Approximate values from a learned model

- Sc2CaSrB2O8 (space group Pmmm, no. 47), (100) surface, from the bulk band edges: ML-r²SCAN ionization potential (IP) 6.04 eV
- V7Ge (space group I4/mmm, no. 139): ML-r²SCAN shear modulus 61 GPa